Estimates for ideal, clean interfaces

At the ML-r2SCAN+rVV10 level, Pm-3m MgAu(111) on R-3m Ti5Al2C3(0001) shows a work of separation of 3.1 J/m².
According to ML-r2SCAN+rVV10, C2/m Ni3Sn4(20-1) on F-43m GaAs(111)A (remark: this method failed a lab check: work of separation) has a work of separation of 1.4 J/m².
According to ML-r2SCAN+rVV10, a Fm-3m Cu (110)/Pnma BaCu2Se2 (001) stack (remark: this method failed a lab check: work of separation) has a work of separation of 2.2 J/m².
At the ML-r2SCAN+rVV10 level, NiAl(110) on Al2O3(11−20) (corundum structure) (remark: this method failed a lab check: a work of adhesion's change between two substrates) shows a work of separation of 1.8 J/m².
At the ML-r2SCAN+rVV10 level, I4/mmm WSi2(110) on P-3m1 TiSe2(0001) shows a work of separation of 1 J/m².
At the ML-r2SCAN+rVV10 level, a Pm-3m Ba3SnO (110)/Pnnm RuAs2 (010) stack (remark: this method failed a lab check: work of separation) shows a work of separation of 1.1 J/m².
According to ML-r2SCAN+rVV10, P63/mmc TaS2(0001) on Pbcn AlTaO4(010) (remark: this method failed a lab check: work of separation) has a work of separation of 0.3 J/m².
According to ML-r2SCAN+rVV10, an I4/mcm Ta2Si (112)/Im-3m Li (111) stack has a work of separation of 2.3 J/m².